Estimates, from a fitted model

ML-estimated thermal conductivity [W m⁻¹ K⁻¹]
SmTlSe2 = 1.0
AgCs2Br3 = 0.31
Pr5Ho3O12 = 2.3
Pb0.75Cd0.25F2 = 0.8
InPTe3 = 0.8
TbCu4As12 = 2.0
LiY0.2Lu0.8F4 = 3.8
TiAgPO = 2.2
Cu3TaS3.2Se0.8 = 2.8
Hf0.18Ge1.82O4 = 9
Sm3Al5O12 = 8
Sc0.57Yb1.43Ti2O7 = 2.1
Tl3Sb2I6Cl3 = 0.30
CuSbWO2 = 3.6
SrFPbSbO3 = 1.1
MgTi0.9Si0.1N2Yb0.02O0.03 = 6.4
Zn0.5Ni2.5Se4 = 6.3
Zr3Bi4O12 = 1.5
Na5Bi3TeO10 = 1.2
Sm3Pt2S3 = 10
AlSiTe3 [R-3] = 1.3
Nd2Ge2O7 = 2.2
Cs3TaGe2Te6 = 0.47
GaBrO4 = 2.2
SrF1.9H0.1 = 4.0
La4YFe3P2O17 = 2.6
Na3Tm3ZrSe2S6 = 1.3
Sb2Pr2SeO10 [C2/c, monoclinic] = 2.0
CeZr4Sb12 = 4.2
B3Sn10Cl3O13 = 1.7
KYO2 = 6.6
CsErHgS3 = 0.75